Predictions of a model fitted to DFT for materials that may not exist:

cubic O19Re6Sr4 (No. 197) by ML-GGA-PBEsol -> modulus of rigidity 52 GPa
LaTi2Si4 (Immm) by ML-r2SCAN meta-GGA -> modulus of rigidity 75 GPa
MnAl2In2Ag4 (Cmmm) by ML-r2SCAN meta-GGA -> modulus of rigidity 28 GPa
tetragonal ClN7SrThY6 (No. 123) by ML-r2SCAN+rVV10 -> modulus of rigidity 99 GPa
orthorhombic Al4Ga2La (No. 65) by ML-r2SCAN meta-GGA -> modulus of rigidity 34 GPa
rhombohedral AuCu4Y5 (No. 166) by ML-r2SCAN meta-GGA -> modulus of rigidity 35 GPa
monoclinic Cr2F7Mg3O5 (No. 8) by ML-r2SCAN+U -> modulus of rigidity 35 GPa
rhombohedral H2Na3 (No. 166) by ML-r2SCAN+rVV10 -> modulus of rigidity 7 GPa
LiCeGe2O6 (Pmc21) by ML-r2SCAN meta-GGA -> modulus of rigidity 80 GPa
CaIn2Zr10C8O8 (R-3m) by ML-r2SCAN meta-GGA -> modulus of rigidity 74 GPa
tetragonal As2CdGe (No. 115) by ML-r2SCAN+rVV10 -> modulus of rigidity 27 GPa
monoclinic O4STi (No. 10) by ML-r2SCAN+rVV10 -> modulus of rigidity 35 GPa
monoclinic Na2O3Ti (No. 15) by ML-r2SCAN meta-GGA -> modulus of rigidity 42 GPa
triclinic GdO3V (No. 2) by ML-r2SCAN+U+rVV10 -> modulus of rigidity 73 GPa
Hg2In4P5Se (Cm) by ML-r2SCAN+rVV10 -> modulus of rigidity 22 GPa
orthorhombic Ir2Si2Sm (No. 70) by ML-r2SCAN meta-GGA -> modulus of rigidity 62 GPa